Machine-learning estimates, not calculations

When cubic GaAs (110) grown on cubic KMgF3 (100) is calculated with surrogate r2SCAN+rVV10, the work of interfacial separation is 0.33 J m-2. When cubic TaC (100) grown on orthorhombic Zr2Se (100) is calculated with surrogate r2SCAN+rVV10, the work of interfacial separation is 1.4 J m-2. We ran surrogate r2SCAN+rVV10 on rhombohedral PtCoO2 (01-12) grown on monoclinic TaAs2 (20-1) and found that its work of interfacial separation is 1.69 J m-2. We ran surrogate r2SCAN+rVV10 on I41/amd Sn(110) on P63/mmc PtSn(10-10) and found that its work of interfacial separation is 1.44 J m-2. When cubic HgF2 (111) grown on orthorhombic Cs2Se3 (110) is calculated with surrogate r2SCAN+rVV10, the work of interfacial separation is 0.92 J m-2. We ran surrogate r2SCAN+rVV10 on cubic PbTiO3 (110) grown on cubic NbRuSb (110) and found that its work of interfacial separation is 2.03 J m-2. We ran surrogate r2SCAN+rVV10 on hexagonal NbN (10-11) grown on tetragonal AgGaS2 (101) (remark: this method failed a lab check: work of separation) and found that its work of interfacial separation is 2.38 J m-2. When R-3m HgIn(11-20) on Cmcm CrB(010) is calculated with surrogate r2SCAN+rVV10, the work of interfacial separation is 2.64 J m-2. When trigonal Ag2F (01-11) grown on tetragonal FeNi (001) is calculated with surrogate r2SCAN+rVV10, the work of interfacial separation is 2.53 J m-2. We ran surrogate r2SCAN+rVV10 on cubic NiAl (110) grown on cubic Lu2Ti2O7 (110) (remark: this method failed a lab check: work of separation) and found that its work of interfacial separation is 0.91 J m-2. When 4H SiC (11-20) grown on rhombohedral MgTiO3 (01-12) is calculated with surrogate r2SCAN+rVV10, the work of interfacial separation is 2.96 J m-2. When cubic RbBr (100) grown on cubic K2PtCl6 (100) is calculated with surrogate r2SCAN+rVV10, the work of interfacial separation is 0.18 J m-2.